## calcium cadmium hafnium sulfide CaCdHfS4 (space group P4122)
ML-DFT-r2SCAN results
r2SCAN high-frequency relative permittivity: 5.89

## magnesium silicide Mg9Si5 (space group R32)
ML-DFT-HSE06 results
electronic part of the relative permittivity (ε_el): 22.5

## Sr3Co2O5Cl2 (space group Imm2)
ML-r2SCAN+U and HSE06 results
electronic part of the relative permittivity (ε_el): 4.56

## silver indium selenide AgInSe2 (space group I-42d)
ML-DFT-HSE06 results
electronic part of the relative permittivity (ε_el): 7.19

## copper vanadium oxide Cu3VO6 (space group Cmc21)
ML-r2SCAN and HSE06 results
electronic part of the relative permittivity (ε_el): 4.81

## SrGaPaO5 (space group C2/c)
ML-DFT-r2SCAN results
electronic part of the relative permittivity (ε_el): 3.69

## HfZn2Si3O8 (space group Pca21)
ML-DFT-HSE06 results
electronic part of the relative permittivity (ε_el): 3.37

## lanthanum aluminum selenide LaAlSe2 (space group Pm)
ML-DFT-r2SCAN results
r2SCAN high-frequency relative permittivity: 13.0

## Y4GeO8 (space group Pnma)
ML-DFT-HSE06 results
electronic part of the relative permittivity (ε_el): 3.53

## Cu2InSbS4 (space group Cmc21)
ML-DFT-r2SCAN results
r2SCAN high-frequency relative permittivity: 10.8

## La3SeO6(BO3) (space group P63)
ML-DFT-HSE06 results
electronic part of the relative permittivity (ε_el): 3.55

## Ba2AsGaO6 (space group C2/m)
ML-DFT-r2SCAN results
electronic part of the relative permittivity (ε_el): 4.19

## AlOF (space group Pnma)
ML-DFT-HSE06 results
electronic part of the relative permittivity (ε_el): 2.30

## HgAt3 (space group C2)
ML-DFT-HSE06 results
electronic part of the relative permittivity (ε_el): 7.25

## Ag2In2SeS3 (space group C2)
ML-r2SCAN and r2SCAN+rVV10 results
electronic part of the relative permittivity (ε_el): 6.96

## Ga3AsS3 (space group Cm)
ML-r2SCAN and r2SCAN+rVV10 results
electronic part of the relative permittivity (ε_el): 6.69

## CuSiAgSe2S (space group R-3m)
ML-DFT-HSE06 results
electronic part of the relative permittivity (ε_el): 7.41

## cerium yttrium sulfide CeY3S6 (space group P21/m)
ML-DFT-r2SCAN results
electronic part of the relative permittivity (ε_el): 6.28

## Ti2VP3O14 (space group R-3)
ML-DFT-HSE06 results
electronic part of the relative permittivity (ε_el): 4.04

## ZnAlSbTe (space group R3m)
ML-r2SCAN and r2SCAN+rVV10 results
electronic part of the relative permittivity (ε_el): 9.0

## strontium magnesium sulfide Sr2MgS3 (space group P-3m1)
ML-DFT-r2SCAN results
electronic part of the relative permittivity (ε_el): 4.61

## lithium magnesium indium sulfide Li2MgIn2S5 (space group C2221)
ML-DFT-r2SCAN results
r2SCAN high-frequency relative permittivity: 4.47

## Rb4Li4CrMo3O16 (space group P-43m)
ML-DFT-r2SCAN results
r2SCAN high-frequency relative permittivity: 2.47

## Ti(SeO4)2 (space group C2/m)
ML-r2SCAN+rVV10 and HSE06 results
electronic part of the relative permittivity (ε_el): 3.50

## potassium tin fluoride K2SnF4 (space group Cc)
ML-DFT-HSE06 results
electronic part of the relative permittivity (ε_el): 2.35

## minium (Pb3O4)
ML-r2SCANh results
electronic part of the relative permittivity (ε_el): 4.99

## CoO2 (space group C2)
ML-DFT-r2SCAN results
r2SCAN high-frequency relative permittivity: 9.7

## Cr2TcAsO6 (space group P1)
ML-DFT-HSE06 results
electronic part of the relative permittivity (ε_el): 6.58

## Li3Nb3TeO12 (space group C2/c)
ML-DFT-HSE06 results
electronic part of the relative permittivity (ε_el): 4.39

## HfMg2Ti2CdN6 (space group I-4)
ML-DFT-r2SCAN results
r2SCAN high-frequency relative permittivity: 6.79

## Hf2Zr2Si3PtO16 (space group Pmm2)
ML-DFT-r2SCAN results
electronic part of the relative permittivity (ε_el): 4.20

## CaHf2As2S7O (space group Cc)
ML-r2SCAN and r2SCAN+rVV10 results
electronic part of the relative permittivity (ε_el): 6.55